# Learned estimates of DFT results

When the GaP1−xSbx (x = 0.0625)/GaAs0.0625P0.75Sb0.1875 heterojunction, strained to Si (001) is calculated with ML-HSE06 + SOC (remark: this method failed a lab check), the hole barrier from the first layer into the second is -0.34 eV. We ran ML-r²SCAN+U on the neutral oxygen vacancy in TiNi6O8 [Fm-3m, #225] (O-rich conditions) and found that its formation energy is 4.86 eV. When Hf2N2S [P2221] is calculated with ML-r²SCAN, the electronic permittivity is 7.99. We ran ML-r²SCAN+U on copper(I) ferrite [R-3, #148] and found that its mean linear thermal expansion at 300 K is 3.7 ppm/K. We ran ML-r²SCAN+rVV10 on Pm-3m SrTiO3(100) on Pnma YF3(111) (remark: this method failed a lab check) and found that its work of separation is 1.30 J/m². We ran ML-r²SCAN+rVV10 on the (010) surface of CsK4NaIn2NHS5 [P1] and found that its ionization potential is 3.62 eV. When CoLiRb2H6 [P-3m1, #164] is calculated with ML-r²SCAN, the formation energy is -0.36 eV/atom. When Bi2OS2(001) on a cubic La2O3(110) substrate is calculated with ML-r²SCAN+rVV10 with HSE06 band edges, the valence offset (film less substrate) is 1.12 eV. We ran ML-HSE06 + SOC on the ZnxCd1−xSe (x = 0.6875)/Al0.6875Ga0.3125As0.75Sb0.25 heterojunction, strained to Zn0.125Cd0.875Se (001) (remark: this method failed a lab check) and found that its hole barrier from the first layer into the second is -0.81 eV. When BaGa2TeI6 [C2/c] is calculated with ML-r²SCAN, the formation energy is -0.99 eV/atom. When a-Al0.56Hf0.44O1.086N0.422 is calculated with ML-r²SCAN with HSE06's shift (remark: a learned potential made the glass; this method failed a lab check), the estimated Tauc gap is 4.15 eV. When FeMn9TaBa3O16 [R3, #146] is calculated with ML-r²SCAN+U (remark: without LO-TO splitting), the highest zone-center phonon is 688 cm-1. We ran ML-r²SCAN on CaB2O4 [P21] (remark: without LO-TO splitting) and found that its highest zone-center phonon is 1265 cm-1. When PdFe5AlNaO11 [P-1, #2] is calculated with ML-r²SCAN+U and HSE06, the static dielectric constant is 15.1. When Ag2BaGeS4(001) on a hexagonal MoTe2(0001) substrate is calculated with ML-r²SCAN+rVV10 with HSE06 band edges, the valence offset (film less substrate) is -0.08 eV. We ran ML-r²SCAN+rVV10 on strontium dibromide [Pnma, #62] and found that its electron effective mass is 0.42 m_e. We ran ML-HSE06 on MnCaF5 [C2/c, #15] and found that its electronic permittivity is 2.16. We ran ML-r²SCAN with hybrid band edges on amorphous Tm0.9Er0.1O1.5 on GaN (remark: a learned potential made the glass; this method failed a lab check; 4f levels left out) and found that its electron barrier is 1.34 eV. When Ru on Cd's site in MgCd4Te5 [R3m] (in the growth that favours it most) is calculated with ML-r²SCAN+rVV10 with HSE06 band edges (remark: further charges may be stable), the formation energy with Fermi level in mid gap is 1.87 eV. When Fm-3m MgO(100) on Amm2 KNbO3(100) is calculated with ML-r²SCAN+rVV10 with HSE06 band edges, the valence offset (film less substrate) is 0.86 eV. We ran an ML model of a learned potential on a-Si12Te88 and found that its density is 5.29 g/cm³. When amorphous Al47Y27Ru26 oxide is calculated with ML-r²SCAN (remark: a learned potential made the glass), the estimated gap with tail states is 2.73 eV. When SnO2(100) covered by Tm(0001) is calculated with ML-r²SCAN+rVV10 with HSE06 band edges (remark: this method failed a lab check; 4f levels left out), the electron barrier is -0.67 eV. When amorphous 90.1SiO2-7.1B2O3-2.7Al2O3 (mol%) is calculated with ML-r²SCAN+rVV10 (remark: a learned potential made the glass), the formation energy is -2.93 eV/atom. We ran ML-r²SCAN+rVV10 with HSE06 band edges on a substitutional aluminum impurity at the silicon site in Pd2SiS4 [P4/nmm, #129] (under the most favorable growth conditions for the defect) (remark: further charges may be stable) and found that its formation energy with Fermi level in mid gap is 0.56 eV. When GeMoO4 [P21/c, #14] is calculated with ML-r²SCAN+U, the bulk modulus is 253 GPa. When CoNb2LaSrN6 [Cmcm, #63] is calculated with ML-PBEsol, the formation energy is -1.02 eV/atom. We ran ML-r²SCAN with HSE06 band edges on the Pt2Te3/GaN(0001) interface (remark: this method failed a lab check) and found that its electron barrier is 0.40 eV. When the 1L-WSSe (S side down)/RhTe2 interface is calculated with ML-r²SCAN+rVV10 with HSE06 band edges (remark: this method failed a lab check), the electron barrier is 0.88 eV. We ran ML-r²SCAN+rVV10 on amorphous Si56La19B13Hf12 oxynitride with 50% N (remark: a learned potential made the glass) and found that its formation energy is -2.18 eV/atom. When the 1L-MoSi2N4/AuAl2(111) interface is calculated with ML-r²SCAN+rVV10, the unrelaxed work of separation is 0.30 J/m². When Al3SmMg2O8 [Pn-3m, #224] is calculated with ML-r²SCAN, the electronic permittivity is 3.14.